Calculated results with some random noise added

We ran approximate HSE06 on a N_O substitution next to Sr substituting for Hf in monoclinic HfO2 (P21/c) and found that its binding energy with the Fermi level at the conduction band's bottom is -0.91 eV.

We ran approximate HSE06 on the nearest-neighbour configuration of Ga on the Si sublattice and the Si-on-C substitution in 4H-SiC (remark: Ga_Si–Si_C(+5) can rearrange into a lower defect; Ga_Si–Si_C(+5) may not be converged; Ga_Si–Si_C(+1) can rearrange into a lower defect; Ga_Si–Si_C can rearrange into a lower defect) and found that its transition level below conduction band (+5/+1) is 2.9 eV.

When a single Be atom replacing Al immediately neighbouring Ge on the Al sublattice in wurtzite AlN is calculated with approximate HSE06, the energy gain upon Be_Al(0) + Ge_Al(+1) → Be_Al–Ge_Al(+1) is -0.06 eV.

We ran approximate HSE06 on the Si_Zr-Ta_Zr complex in monoclinic ZrO2 and found that its +1/-1 charge-state transition energy above the VBM is 4.44 eV.

When Zn occupying one Si site in the first coordination shell of the Sn_Si substitutional defect in Si-I is calculated with approximate HSE06, the equilibrium binding energy at the valence band's top is 0.45 eV.

When an In vacancy beside Sn at an In site in bixbyite In2O3 is calculated with approximate HSE06 (remark: the host may rearrange around Sn_In–v_In(+1)), the binding energy (positive if they attract) (Sn_In(+1) + v_In(0) → Sn_In–v_In(+1)) is 0.37 eV.

We ran approximate HSE06 on substitutional N on the O site next to substitutional Sr on the Hf site in Hf0.5Zr0.5O2 in hafnia's polar orthorhombic form, with Hf and Zr in alternate (001) planes and found that its binding energy (positive if they attract) (N_O(+4) + Sr_Hf(-2) → N_O–Sr_Hf(+2)) is 2.58 eV.

We ran approximate HSE06 on a complex of Fe at a Ga site and a Mg_Ga substitution in monoclinic Ga2O3 and found that its +1/0 level, VBM-referenced is 0.94 eV.

When an extra F atom between lattice sites in the first coordination shell of a vacancy on the Ga sublattice in wurtzite GaN is calculated with approximate HSE06 (remark: v_Ga–F_i(-4) may not be converged; v_Ga–F_i can rearrange into a lower defect), the depth of the -2/-4 level below the CBM is 0.03 eV.

When Mg on Al's site next to interstitial Cu in corundum (Al2O3) is calculated with approximate HSE06 (remark: Mg_Al–Cu_i can rearrange into a lower defect), the binding energy (positive if they attract) (Mg_Al(-1) + Cu_i(+1) → Mg_Al–Cu_i(0)) is 0.48 eV.